Values estimated by a neural network (not simulated directly):

When NaMo6Cl13 [No. 2] is calculated with ML-r2SCAN+U+rVV10 and HSE06, the optical dielectric constant is 4.05. We ran ML-r2SCAN on Ba3InCuSnSe9S4 [No. 14] and found that its high-frequency dielectric constant ε_∞ (r2SCAN) is 6.72. We ran ML-r2SCAN on Mg2ZrSn3As2Se12 [No. 14] and found that its high-frequency dielectric constant ε_∞ (r2SCAN) is 12.2. When Cs3AuI2 [P-3m1] is calculated with ML-HSE06, the optical dielectric constant is 3.20. We ran ML-HSE06 on CsRb2BAs2 [No. 15] and found that its optical dielectric constant is 4.27. When BeGa2SiN4 [No. 7] is calculated with ML-r2SCAN, the optical dielectric constant is 4.79. When Ca2NiBiF12 [No. 11] is calculated with ML-r2SCAN+U and HSE06, the optical dielectric constant is 2.55. When EuAsO2Cl [P21/m] is calculated with ML-r2SCANh, the optical dielectric constant is 3.82. We ran ML-HSE06 on SrY2Se4 [No. 13] and found that its optical dielectric constant is 5.62. We ran ML-r2SCAN+rVV10 and HSE06 on PaGeBr3Cl3 [No. 82] and found that its optical dielectric constant is 3.77. When Ca5Sc2Si3O14 [No. 15] is calculated with ML-HSE06, the optical dielectric constant is 3.13. We ran ML-r2SCANh on TiIrO4 [No. 52] and found that its optical dielectric constant is 10.4. We ran ML-HSE06 on RbReF8 [No. 129] and found that its optical dielectric constant is 2.25. We ran ML-HSE06 on Ce2YScPd2Se6 [Cmcm] and found that its optical dielectric constant is 9.7. When CuC3N3H4Cl [No. 2] is calculated with ML-r2SCAN, the high-frequency dielectric constant ε_∞ (r2SCAN) is 3.25. When TbBiSe3 [No. 91] is calculated with ML-PBEsol, on the structure from r2SCAN+rVV10, the optical dielectric constant is 11.3. We ran ML-r2SCAN on SnHf3Th4O16 [No. 119] and found that its optical dielectric constant is 4.54. We ran ML-r2SCAN on CdDyF4 [No. 9] and found that its high-frequency dielectric constant ε_∞ (r2SCAN) is 3.07. We ran ML-HSE06 on Sr3Re2O8 [No. 5] and found that its optical dielectric constant is 4.49. When ScS2 [P2/c] is calculated with ML-r2SCAN+rVV10 and HSE06, the optical dielectric constant is 7.64. When BeP2N4 [No. 11] is calculated with ML-r2SCAN, the optical dielectric constant is 4.20. When MgAl2SiO6 [No. 62] is calculated with ML-r2SCAN0, the optical dielectric constant is 2.74. When BiS4 [No. 9] is calculated with ML-r2SCAN, the high-frequency dielectric constant ε_∞ (r2SCAN) is 8.1. We ran ML-r2SCAN on Ra6Hf2Ti3Be4O20 [No. 139] and found that its high-frequency dielectric constant ε_∞ (r2SCAN) is 4.60. When K2TlSnGe2Se7 [No. 14] is calculated with ML-r2SCAN, the high-frequency dielectric constant ε_∞ (r2SCAN) is 6.11. When Tl2In2Ge2N2O5 [No. 166] is calculated with ML-HSE06, the optical dielectric constant is 4.74. We ran ML-r2SCAN on MgY2O4 [No. 227] and found that its optical dielectric constant is 3.49. We ran ML-HSE06 on ZnGe13S7 [Cm] and found that its optical dielectric constant is 10.3. We ran ML-r2SCAN+U and PBEsol+U on NaCrP2O7 [No. 10] and found that its optical dielectric constant is 3.09. When BaPrFe4PtO10 [No. 19] is calculated with ML-r2SCAN+U and PBEsol+U, the optical dielectric constant is 8.4. When AgGa5S8 [No. 81] is calculated with ML-r2SCAN, the high-frequency dielectric constant ε_∞ (r2SCAN) is 5.74. When Ca6N2Te3 [No. 139] is calculated with ML-HSE06, the optical dielectric constant is 5.66.